Estimated by a model fitted to DFT

estimated HSE06 gives the (Se_O + As_Ga) complex in beta-Ga2O3 [C2/m, No. 12] a binding energy (positive if they attract) (between neutral defects) of 0.31 eV. estimated HSE06 gives the (Mn_Al + Ga_Al) complex in wurtzite AlN [P6_3mc, No. 186] a binding energy (positive if they attract) (Ga_Al(0) + Mn_Al(-1) → Ga_Al–Mn_Al(-1)) of -0.04 eV. ML-HSE06 gives Bi on Si's site next to Ga on Si's site in 4H-SiC [P63mc] a binding energy (positive if they attract) (Bi_Si(-1) + Ga_Si(-1) → Bi_Si–Ga_Si(-2)) of -0.34 eV. estimated HSE06 gives the (Sb_Ga + Fe_Ga) complex in wurtzite GaN a binding energy (positive if they attract) (Fermi level at the valence band's top) of 0.02 eV. surrogate HSE06 gives the (H_i + Co_i) complex in m-ZrO2 a binding energy (positive if they attract) (Co_i(0) + H_i(-1) → Co_i–H_i(-1)) of 0.36 eV. surrogate HSE06 predicts that Ni on C's site next to interstitial H in C [Fd-3m] has a binding energy (positive if they attract) (Ni_C(-1) + H_i(0) → Ni_C–H_i(-1)) of 2.45 eV. estimated HSE06 gives P on Hf's site next to interstitial Li in monoclinic HfO2 [P21/c] a binding energy (positive if they attract) (between neutral defects) of 2.56 eV. estimated HSE06 gives the (P_Te + Cl_Te) complex in sphalerite-type CdTe a binding energy (positive if they attract) (between neutral defects) of 1.88 eV.